Estimated by a model fitted to DFT

HfO2 (Pca21), As on Hf's site next to Ta on Hf's site by ML-estimated HSE06 (remark: shallow levels aren't counted) => transition level ε(−2/−3) measured from the VBM 5 eV
InGaZnO4 (P2/m), Ag on In's site next to interstitial F, an ordered alloy by estimated HSE06 (remark: shallow levels aren't counted) => transition level ε(−1/−2) measured down from the CBM 1.42 eV
Ga2O3 (C2/m), Si migration by the vacancy mechanism, β-phase, on O's site, paired with a vacancy of O, charge -2 by surrogate r2SCAN => migration barrier 3.68 eV
wurtzite BeO, Be-site B complexed with Na at an interstitial site by ML-estimated HSE06 (remark: shallow levels aren't counted) => transition level ε(−2/−3) measured down from the CBM 1.18 eV
4H-SiC, C-site P complexed with C-site Sc by ML-estimated HSE06 => complex binding energy (positive = bound) for (P_C–Sc_C)⁺³ from P_C⁺¹ + Sc_C⁺² -0.5 eV
2H-WSe2 (No. 194), Cu at an interstitial site complexed with a W self-interstitial by surrogate HSE06 => complex binding energy (positive = bound) for (Cu_i–W_i)⁰ from Cu_i⁺¹ + W_i⁻¹ 0.72 eV
α-Al2O3 (No. 167), Al-site Ta complexed with Al-site Y by ML-predicted HSE06 (remark: shallow levels aren't counted) => transition level ε(0/−1) measured from the VBM 7.16 eV
diamond cubic Si (Fd-3m), In on Si's site next to Lu on Si's site by ML-predicted HSE06 => complex binding energy (positive = bound) for (In_Si–Lu_Si)⁰ from In_Si⁻¹ + Lu_Si⁺¹ 1.24 eV
zircon-type HfSiO4, Si-site Y complexed with an O vacancy defect by surrogate HSE06 => complex binding energy (positive = bound) for (Y_Si–Vac_O)⁻² from Y_Si⁻¹ + Vac_O⁻¹ 0.75 eV
hexagonal BN, B-site Ti complexed with B-site Zn by ML-predicted HSE06 => complex binding energy (positive = bound) for (Ti_B–Zn_B)⁻¹ from Ti_B⁰ + Zn_B⁻¹ 0.38 eV
garnet Y3Al5O12, Be interstitial migration, q=+2 by ML-r2SCAN => migration barrier 0.84 eV
rutile GeO2, B interstitial migration, q=+1 by ML-HSE06 => migration barrier 1.35 eV
zinc-blende GaAs (F-43m), W on Ga's site next to interstitial Co by ML-predicted HSE06 => complex binding energy (positive = bound) for (W_Ga–Co_i)⁺¹ from W_Ga⁰ + Co_i⁺¹ 0.31 eV
HfZrO4 (Pc), La on Zr's site next to W on Zr's site, an ordered alloy by estimated HSE06 => complex binding energy (positive = bound) for (La_Zr–W_Zr)⁻³ from La_Zr⁻¹ + W_Zr⁻² 0.01 eV
tetragonal SrTiO3 (No. 140), Sr-site Y complexed with Sr-site Y by estimated HSE06 => complex binding energy (positive = bound) for neutral defects -0.17 eV
ordered zinc-blende SiGe, Ni interstitial migration, q=+2 by ML-predicted r2SCAN => migration barrier 0.68 eV
wurtzite AlN (P63mc), Ge on Al's site next to Se on N's site by ML-predicted HSE06 (remark: shallow levels aren't counted) => transition level ε(0/−1) measured from the VBM 5.4 eV
GaSb (F-43m), Si migration by the interstitial mechanism, zinc-blende, charge 0 by ML-predicted r2SCAN => migration barrier 0.55 eV
zinc-blende ZnTe, Si interstitial migration, q=+1 by ML-r2SCAN => migration barrier 0.72 eV
α-quartz SiO2 (No. 154), O-site Te complexed with H at an interstitial site by ML-estimated HSE06 => complex binding energy (positive = bound) for (Te_O–H_i)⁺² from Te_O⁺¹ + H_i⁺¹ -0.53 eV
hexagonal La2O3, O-site Cl complexed with Cu at an interstitial site by ML-HSE06 (remark: shallow levels aren't counted) => transition level ε(+2/0) measured from the VBM 4.35 eV
wurtzite ZnO, Zn-site Na complexed with Fe at an interstitial site by surrogate HSE06 => complex binding energy (positive = bound) for (Na_Zn–Fe_i)⁺² from Na_Zn⁻¹ + Fe_i⁺³ 2.02 eV
zinc-blende ZnSe (F-43m), Al on Zn's site next to a vacancy of Se by ML-HSE06 => complex binding energy (positive = bound) for (Al_Zn–Vac_Se)⁺¹ from Al_Zn⁺¹ + Vac_Se⁰ 0.03 eV
c-In2O3, In-site Ga complexed with In-site Li by ML-estimated HSE06 => complex binding energy (positive = bound) for (Ga_In–Li_In)⁺¹ from Ga_In⁰ + Li_In⁺¹ 0.41 eV
diamond-cubic C, Vac_C-mediated Cl_C diffusion, q=-1 by ML-r2SCAN => migration barrier 6.75 eV
Al (Fm-3m), Ca migration by the vacancy mechanism, fcc, on Al's site, paired with a vacancy of Al by estimated r2SCAN => migration barrier 1.09 eV
rutile SnO2 (No. 136), Sn-site Re complexed with Be at an interstitial site by estimated HSE06 (remark: shallow levels aren't counted) => transition level ε(+3/+2) measured from the VBM 2.46 eV
wurtzite GaN (P63mc), C on Ga's site next to W on Ga's site by surrogate HSE06 (remark: shallow levels aren't counted) => transition level ε(+2/+1) measured from the VBM 2.6 eV
zinc-blende ZnS, Zn-site Na complexed with Zn-site W by surrogate HSE06 => complex binding energy (positive = bound) for (Na_Zn–W_Zn)⁰ from Na_Zn⁻¹ + W_Zn⁺¹ 0.54 eV
orthorhombic Si2N2O, Cr interstitial migration, q=0 by ML-predicted r2SCAN => migration barrier 0.29 eV
rhombohedral perovskite LaAlO3, Al-site Fe complexed with Al-site Si by ML-HSE06 (remark: shallow levels aren't counted) => transition level ε(+2/+1) measured from the VBM 0.72 eV
MgO (No. 225), Mg-site Nb complexed with Mg-site Ti by surrogate HSE06 (remark: shallow levels aren't counted) => transition level ε(+3/+2) measured from the VBM 3.31 eV